Within an ML model of a learned potential, amorphous silicon magnesium oxynitride (Mg/(Si+Mg) = 0.11, N/(N+O) = 0.37) is found to have a density of 2.63 g/cm³.
Within an ML model of a learned potential, amorphous Si54Al35Y11 oxynitride with 26% N is found to have a density of 3.02 g/cm³.
amorphous Ge28Ga11Si12Se49 was studied in an ML model of a learned potential, where its density equals 4.31 g/cm³.
Within an ML model of a learned potential, a-Ge$_{0.12}$As$_{0.36}$Sb$_{0.19}$Te$_{0.22}$S$_{0.11}$ is found to have a density of 5.08 g/cm³.
Within an ML model of a learned potential, a-Ga$_{0.07}$Ge$_{0.66}$Te$_{0.27}$ is found to have a density of 5.09 g/cm³.
Within an ML model of a learned potential, amorphous silicon aluminum oxynitride (Al/(Si+Al) = 0.31, N/(N+O) = 0.09) is found to have a density of 2.44 g/cm³.
amorphous silicon lanthanum oxynitride (La/(Si+La) = 0.13, N/(N+O) = 0.05) was studied in an ML model of a learned potential, where its density equals 2.79 g/cm³.
amorphous Si48Sc39Ti13 oxynitride with 19% N was studied in an ML model of a learned potential, where its density equals 3.14 g/cm³.
Within an ML model of a learned potential, a-Ge$_{0.37}$As$_{0.23}$Se$_{0.4}$ is found to have a density of 4.59 g/cm³.
a-Ge$_{0.17}$Si$_{0.12}$As$_{0.24}$Se$_{0.08}$S$_{0.39}$ was studied in an ML model of a learned potential, where its density equals 3.11 g/cm³.
Within an ML model of a learned potential, amorphous silicon aluminum oxynitride (Al/(Si+Al) = 0.26, N/(N+O) = 0.23) is found to have a density of 2.56 g/cm³.
Within an ML model of a learned potential, a-Mg$_{0.49}$Al$_{0.3}$Si$_{0.15}$Sr$_{0.06}$O$_{1.3}$ is found to have a density of 2.96 g/cm³.
Within an ML model of a learned potential, amorphous yttrium silicon tantalum oxynitride (Si/(Y+Si+Ta) = 0.3, Ta/(Y+Si+Ta) = 0.3, N/(N+O) = 0.4) is found to have a density of 5.74 g/cm³.
Within an ML model of a learned potential, a-Ge$_{0.12}$As$_{0.45}$Te$_{0.43}$ is found to have a density of 5.12 g/cm³.
Within an ML model of a learned potential, amorphous silicon yttrium oxynitride (Y/(Si+Y) = 0.21, N/(N+O) = 0.27) is found to have a density of 3.13 g/cm³.
a-Ge$_{0.07}$As$_{0.52}$Te$_{0.41}$ was studied in an ML model of a learned potential, where its density equals 5.15 g/cm³.
Within an ML model of a learned potential, a-La$_{0.68}$Te$_{0.32}$O$_{1.66}$ is found to have a density of 5.57 g/cm³.
a-Si$_{0.53}$Al$_{0.38}$Y$_{0.09}$O$_{1.77}$ was studied in an ML model of a learned potential, where its density equals 2.67 g/cm³.
Within an ML model of a learned potential, a-As$_{0.34}$Te$_{0.66}$ is found to have a density of 5.52 g/cm³.
Within an ML model of a learned potential, a-Sc$_{0.44}$Si$_{0.29}$Mg$_{0.2}$Ti$_{0.07}$O$_{1.58}$ is found to have a density of 3.21 g/cm³.
Within an ML model of a learned potential, amorphous As63S37 is found to have a density of 3.56 g/cm³.
amorphous silicon yttrium tantalum oxynitride (Y/(Si+Y+Ta) = 0.35, Ta/(Si+Y+Ta) = 0.09, N/(N+O) = 0.3) was studied in an ML model of a learned potential, where its density equals 4.24 g/cm³.
amorphous Sr43Sb36Ti21 oxynitride with 37% N was studied in an ML model of a learned potential, where its density equals 4.56 g/cm³.
Within an ML model of a learned potential, amorphous Sb22As78 is found to have a density of 5.12 g/cm³.